ML-r²SCAN+rVV10 gives monolayer MoSSe (S side down) contacted by IrO₂(110) an ideal work of separation (unrelaxed) of 0.5 J m-2.

ML-DFT (r2SCAN) predicts that a Hf₃Rh₅/3C-SiC(001) stack has an interfacial energy of 1.5 J m-2.

an ML model of the study of a defect (r²SCAN+rVV10, against HSE06's band edges) predicts that a H interstitial defect in inverse perovskite Ba₃GeO (Pnma) (remark: further charges may be stable) has a defect formation energy E_f (EF at midgap, most favorable chemical potentials) of 0.6 eV.

ML-DFT (r2SCAN) predicts that Sn₂Sr₆Ge (P6̄2m) has a G of 19 GPa.

ML-hybrid DFT (HSE06) gives the (10-12) surface of SrHg3S4 (P3221) (from the bulk band edges) a VBM depth below vacuum of 6.4 eV.

ML-r²SCAN+D3 gives amorphous Ga42Sb10S48 (remark: a learned potential made the glass) a predicted electronic band gap ignoring tail states of 1.9 eV.

ML-HSE06+SOC gives the interface of In₀.₂₅Ga₀.₇₅As₀.₆₈₇₅Sb₀.₃₁₂₅ with In₀.₁₂₅Al₀.₆₈₇₅Ga₀.₁₈₇₅Sb, strained to InP (001) (remark: this method failed a lab check) an Ec(In₀.₁₂₅Al₀.₆₈₇₅Ga₀.₁₈₇₅Sb) - Ec(In₀.₂₅Ga₀.₇₅As₀.₆₈₇₅Sb₀.₃₁₂₅) of 0.6 eV.

ML-r²SCAN and HSE06 predicts that Th4Pd2S11 (Cmc21) has a static dielectric constant of 19.